Approximate values from a learned model for materials that may not exist (not simulated directly):

Calculations on a neutral V_Rh center in trigonal NpGa2SiB2Rh5 in P3m1, No. 156 (μ_Rh at the Rh-rich limit) with ML-r2SCAN yield a formation energy E_f of 2.05 eV.